| Compound | Symmetry | Case | Functional | Remark | Result |
|---|---|---|---|---|---|
| La3In on β-Ga2O3(100) | - | - | ML-r2SCAN meta-GGA | - | interface energy -5.21 J/m² |
| I41md NbP(001) on I4/mcm Hf2Si(101) | - | - | ML-r2SCAN+rVV10 | this method failed a lab check | work of separation 4.03 J/m² |
| Bi4Ti3O12 | Pc | Nb on Ti's site | ML-r2SCAN with HSE06 band edges | further charges may be stable | transition level above valence band (+1/0) 3.24 eV |
| YSeF | P-6m2 | - | ML-r2SCAN meta-GGA | - | estimated band gap 1.78 eV |
| Tl(0001)/KCl(110) | - | - | ML-r2SCAN+rVV10 with HSE06 band edges | - | electron barrier 2.48 eV |
| ML GaS on a ZrSiTe electrode | - | - | ML-r2SCAN+rVV10 | - | unrelaxed work of separation 0.24 J/m² |
| tetragonal SnO(001) on top of monoclinic Ga2O3(100) | - | - | ML-r2SCAN+rVV10 | this method failed a lab check | work of separation 0.39 J/m² |
| monoclinic Mg8N5O7Ti4 | C2/m, no. 12 | - | ML-HSE06 hybrid DFT | - | estimated band gap 0.13 eV |
| rhombohedral Cs6NpO6 | R-3, no. 148 | - | ML-r2SCAN meta-GGA | - | hole mass 19.4 m_e |
| ML ZrSe2 on a VSe2 electrode | - | - | ML-r2SCAN+rVV10 with HSE06 band edges | this method failed a lab check | electron barrier 0.36 eV |
| LaY0.75Ga0.25O3/La0.5Bi0.5In0.5Y0.5O3 on Ba0.5Ca0.5HfO3(001) | - | - | an ML model of a dielectric-dependent hybrid+SOC | this method failed a lab check | hole barrier from the first layer into the second -0.71 eV |
| Cu2As/c-BN(110) Schottky contact | - | - | ML-r2SCAN meta-GGA | - | interface energy 3.47 J/m² |
| Tl(0001) on RuO2(100) (rutile structure) | - | - | ML-r2SCAN+rVV10 | this method failed a lab check | work of separation 1.27 J/m² |
| non-crystalline (TiO2)0.489(BaO)0.304(Nb2O5)0.087(ZrO2)0.12 | - | - | ML-r2SCAN with HSE06's shift | a learned potential made the glass; this method failed a lab check | estimated Tauc gap 4.44 eV |
| rhombohedral F6PtSr | R-3, no. 148 | - | ML-r2SCAN meta-GGA | - | electronic permittivity 2.40 |
| amorphous Ta54Al42Ag4 oxide | - | - | ML-r2SCAN+rVV10 | a learned potential made the glass | density 6.26 g/cm³ |